- K₂ThH₆ [P-62m]: ML-DFT-r2SCAN electron mass (in the ab plane) 2.1 m_e
- Al₃V₂W(PO₄)₆ [R3]: ML-r2SCAN+U electron mass (in the ab plane) 29 m_e
- K2PbSrBr6 [R3]: ML-r2SCAN+rVV10 electron mass (in the ab plane) 1.3 m_e
- Ba₅Fe₃O₁₂F [P6₃/m]: ML-r2SCAN+U electron mass (in the ab plane) 13 m_e
- AgZnRhF6 [P42nm]: ML-r2SCAN+U electron mass (in the ab plane) 4 m_e
- Sr2CdN2 [P-4]: ML-DFT-r2SCAN electron mass (in the ab plane) 0.4 m_e
- K2LiPdF6 [I4/mmm]: ML-DFT-r2SCAN electron mass (in the ab plane) 4 m_e
- Ca₂MgMoO₆ [R3]: ML-DFT-r2SCAN electron mass (in the ab plane) 4 m_e
- Mn2GaCr3S8 [R-3m]: ML-r2SCAN+U electron mass (in the ab plane) 0.5 m_e
- YbScO3 [R-3c]: ML-DFT-r2SCAN electron mass (in the ab plane) 35 m_e
- Rb₂MgCaAs₂ [P-4m2]: ML-r2SCAN+rVV10 electron mass (in the ab plane) 0.21 m_e
- sulphur trioxide [P6₃/mcm]: ML-DFT-r2SCAN electron mass (in the ab plane) 0.8 m_e